Estimated by a model fitted to DFT

We ran ML-r2SCAN+rVV10 on cubic tantalum nitride (100) on rhombohedral La2GeI2(0001) (remark: this method failed a lab check: work of separation) and found that its interfacial work of separation is 0.54 J/m^2.
We ran ML-r2SCAN+rVV10 on monoclinic Co2Al9(001) on hexagonal vanadium diboride (10-12) and found that its interfacial work of separation is 4.32 J/m^2.
We ran ML-r2SCAN+rVV10 on Cmcm Y3Ge4(001) on I4/mmm K2HgO2(110) (remark: this method failed a lab check: work of separation) and found that its interfacial work of separation is 1.69 J/m^2.
When Fm-3m Ir2P(111) on Pnma Ir2Si(001) is calculated with ML-r2SCAN+rVV10, the interfacial work of separation is 3.54 J/m^2.
When cubic NiMnSb(111) on monoclinic Nb6C5(110) is calculated with ML-r2SCAN+rVV10, the interfacial work of separation is 3.8 J/m^2.
We ran ML-r2SCAN+rVV10 on indium monoselenide (0001) [P6_3/mmc] on rhombohedral KErS2(0001) and found that its interfacial work of separation is 0.24 J/m^2.
When titanium aluminide (101) deposited on WSi-ended pentatungsten trisilicide (110) is calculated with ML-r2SCAN+rVV10 (remark: this method has passed no lab check, and failed one on pairs that react), the interfacial work of separation is 4.14 J/m^2.
We ran ML-r2SCAN+rVV10 on monoclinic tantalum diarsenide (20-1) on FeB-type zirconium monogermanide (001) and found that its interfacial work of separation is 2.01 J/m^2.
When cubic hafnium dodecaboride (110) on eulytite-type bismuth germanate (110) is calculated with ML-r2SCAN+rVV10 (remark: this method failed a lab check: work of separation), the interfacial work of separation is 2.09 J/m^2.
We ran ML-r2SCAN+rVV10 on hexagonal tungsten carbide (10-11) on orthorhombic lead chloride (101) (remark: this method failed a lab check: work of separation) and found that its interfacial work of separation is 1.55 J/m^2.
We ran ML-r2SCAN+rVV10 on Fm-3m Pd(111) on P-421c Pd4Se(001) and found that its interfacial work of separation is 3.15 J/m^2.
We ran ML-r2SCAN+rVV10 on hexagonal boron nitride (0001) on rhombohedral Ba3As2O8(0001) and found that its interfacial work of separation is 0.38 J/m^2.
We ran ML-r2SCAN+rVV10 on F-43m CdS(110) on F-43m ZnTe(100) and found that its interfacial work of separation is 0.59 J/m^2.
We ran ML-r2SCAN+rVV10 on fcc cobalt(100) on η′-Cu6Sn5(001) and found that its interfacial work of separation is 2.93 J/m^2.
When antimony(0001) deposited on iridium oxide (110) is calculated with ML-r2SCAN+rVV10 (remark: this method has passed no lab check, and failed one on pairs that react), the interfacial work of separation is 1.23 J/m^2.
When hexagonal titanium(0001) on tetragonal potassium tetrafluoroaluminate (001) is calculated with ML-r2SCAN+rVV10 (remark: this method failed a lab check: work of separation), the interfacial work of separation is 0.14 J/m^2.
When hexagonal ruthenium(10-10) on cubic germanium(100) is calculated with ML-r2SCAN+rVV10 (remark: this method failed a lab check: work of separation), the interfacial work of separation is 3.62 J/m^2.
When bcc tantalum(110) on stannite Cu2CdSnTe4(101) is calculated with ML-r2SCAN+rVV10 (remark: this method failed a lab check: work of separation), the interfacial work of separation is 2.58 J/m^2.
We ran ML-r2SCAN+rVV10 on L12 VIr3(110) on cubic ScPt3(100) and found that its interfacial work of separation is 4.99 J/m^2.
We ran ML-r2SCAN+rVV10 on cubic TaIr3(100) on bcc lithium(100) and found that its interfacial work of separation is 3.35 J/m^2.
We ran ML-r2SCAN+rVV10 on R-3m Ba3V2O8(0001) on Fd-3m MgAl2O4(111) and found that its interfacial work of separation is 2.3 J/m^2.
When pyrite-type palladium diarsenide (100) on tetragonal lanthanum oxybromide (001) is calculated with ML-r2SCAN+rVV10 (remark: this method failed a lab check: work of separation), the interfacial work of separation is 0.46 J/m^2.
We ran ML-r2SCAN+rVV10 on I41md NbP(101) on R-3m RbErO2(0001) (remark: this method failed a lab check: work of separation) and found that its interfacial work of separation is 0.6 J/m^2.
We ran ML-r2SCAN+rVV10 on orthorhombic Nb3B4(101) on orthorhombic scandium aluminate (100) (remark: this method failed a lab check: work of separation) and found that its interfacial work of separation is 2.22 J/m^2.
When orthorhombic Nb5B6(010) on tetragonal SrGa4(101) is calculated with ML-r2SCAN+rVV10, the interfacial work of separation is 3.35 J/m^2.
We ran ML-r2SCAN+rVV10 on cubic YZn(110) on cubic LaPb3(110) and found that its interfacial work of separation is 2.17 J/m^2.
We ran ML-r2SCAN+rVV10 on body-centered tetragonal indium(110) on orthorhombic ruthenium diantimonide (010) (remark: this method failed a lab check: work of separation) and found that its interfacial work of separation is 1.36 J/m^2.
When tetragonal barium peroxide (001) on cubic chromium nitride (100) is calculated with ML-r2SCAN+rVV10, the interfacial work of separation is 0.84 J/m^2.
We ran ML-r2SCAN+rVV10 on F-43m ZnSe(110) on Pm-3m RbAu(110) and found that its interfacial work of separation is 0.59 J/m^2.
We ran ML-r2SCAN+rVV10 on hexagonal ruthenium(10-10) on tetragonal cobalt distannide (101) and found that its interfacial work of separation is 3.34 J/m^2.
We ran ML-r2SCAN+rVV10 on 413 MAX phase AlTi4N3(0001) on rhombohedral RbSmO2(10-14) (remark: this method failed a lab check: work of separation) and found that its interfacial work of separation is 1.55 J/m^2.
When orthorhombic platinum monogermanide (011) on hexagonal rhenium(10-10) is calculated with ML-r2SCAN+rVV10, the interfacial work of separation is 3.28 J/m^2.